Surrogate-model predictions

monoclinic HfO2, complex of a N_O substitution and a Te_O substitution by ML-predicted HSE06 (remark: shallow levels aren't counted) => thermodynamic charge transition level (+1/-1) from the valence band 2.82 eV
alpha-quartz SiO2 in P3221, Te_O substitution next to a H_i interstitial by ML-estimated HSE06 (remark: shallow levels aren't counted) => ε(+3/+2) − E_V 0.25 eV
diamond cubic Si in Fd-3m, first-neighbour pair formed by an empty Si lattice site and the N interstitial by ML-estimated HSE06 (remark: shallow levels aren't counted) => ε(+1/0) referenced to the valence band edge 0.29 eV
SiC in F-43m, vacancy-mediated As_C (V_C partner), q = +2, 3C by estimated HSE06 => diffusion barrier 5.44 eV
α-Al2O3, tin replacing an aluminum atom paired with yttrium substituting for aluminum by surrogate HSE06 => pair binding energy (Sn_Al(-1) + Y_Al(0) + e⁻ → Sn_Al–Y_Al(-2)) 0.37 eV
bulk 2H-WS2, complex of B in place of one W atom and an extra, interstitial H atom by ML-predicted HSE06 => association energy for B_W(-2) + H_i(+1) → B_W–H_i(-1) 2.07 eV
β-Ga2O3, Cr_i interstitial paired with a Cu_i interstitial by estimated HSE06 => reaction energy gain for Cr_i(0) + Cu_i(+1) → Cr_i–Cu_i(+1) 0.54 eV
monoclinic ZrO2, nearest-neighbour pair of a single Fe interstitial and the Se-on-O substitution by surrogate HSE06 => binding energy (positive if they attract) (Se_O(0) + Fe_i(+2) → Se_O–Fe_i(+2)) 0.51 eV
zinc-blende SiGe in F-43m, antimony replacing a silicon atom beside fluorine substituting for germanium, an ordered alloy by surrogate HSE06 (remark: shallow levels aren't counted) => transition level above valence band (+2/+1) 0.41 eV
wurtzite AlN in P63mc, complex of an As_Al substitution and interstitial Co by surrogate HSE06 (remark: shallow levels aren't counted) => energy of the +4/+3 transition below the conduction band bottom 4.8 eV
cubic Sc2O3 in Ia-3, Y_Sc substitutional defect immediately neighbouring the Ge_Sc substitutional defect by estimated HSE06 => charge-conserving binding energy for Ge_Sc(-3) + Y_Sc(0) → Ge_Sc–Y_Sc(-3) 0.24 eV
tetragonal SrTiO3 in I4/mcm, Hf on Sr's site next to Mg on Sr's site by ML-estimated HSE06 => E_B (neutral) -0.05 eV